A fitted model's guesses (not calculations)

With ML-r2SCAN, quasi-harmonic to first order, we obtain for MgSrRb₂S₆ [C2/m] a r²SCAN orientation-averaged coefficient of linear thermal expansion at 300 K of 22.7 ppm/°C.

Calculations on Cu2CdGeS4 [P-1] with ML-r2SCAN yield an αV/3 at 300 K of 10.2 ppm/°C.